Estimates, from a fitted model

ML-estimated E_g [eV]
Sr₀.₅Ba₀.₅O, 4.64
AsBrO, 3.47
HgAg₂In₂Yb₂Se₈, 1.26
Zn₀.₉₇Ni₀.₀₃Mo₃FeO₈, 1.19
Te₄MoBr₀.₅₁Cl₀.₄₉, 0.79
LuYO₃ (#62), 6.08
AlBa₃Sb₃ (#64), 0.82
Ag₂In₈SeS₁₂, 1.72